Surrogate-model predictions

1. tetragonal zirconium oxide, ruthenium diffusing interstitially, q = +3: estimated DFT (r2SCAN) migration barrier 2.69 eV
2. hexagonal lanthanum(III) oxide, defect pair of indium on the lanthanum site and silicon on the oxygen site: surrogate hybrid DFT (HSE06) E_b for (In_{La}–Si_{O})²⁺ from In_{La}⁰ + Si_{O}²⁺ (positive means attraction) 1.5 eV
3. bixbyite indium sesquioxide (Ia3̄, #206), defect pair of calcium on the indium site and copper on the indium site: ML-estimated hybrid DFT (HSE06) E_b for neutral pair from neutral constituents (positive means attraction) 0.85 eV
4. hafnium orthosilicate (I4₁/amd, #141), defect pair of arsenic on the hafnium site and sodium in an interstitial position: estimated hybrid DFT (HSE06) E_b for (As_{Hf}–Naᵢ)⁴⁻ from As_{Hf}³⁻ + Naᵢ⁻ (positive means attraction) 1.5 eV
5. zircon-type ZrSiO₄, defect pair of gallium on the silicon site and tantalum on the silicon site: estimated hybrid DFT (HSE06) (remark: shallow levels aren't counted) (2−/−) charge transition level above the VBM 5.82 eV
6. C (Fd-3m), In on C's site next to N on C's site: estimated hybrid DFT (HSE06) E_b for n-type limit, E_F = E_c (positive means attraction) 1.62 eV
7. B1 magnesia, defect pair of titanium on the magnesium site and lithium in an interstitial position: ML-hybrid DFT (HSE06) (remark: shallow levels aren't counted) (+/2+) charge transition level below the CBM 2.21 eV
8. wurtzite AlN (P63mc), Re on Al's site next to interstitial Be: ML-estimated hybrid DFT (HSE06) (remark: shallow levels aren't counted) (2+/3+) charge transition level above the VBM 1.71 eV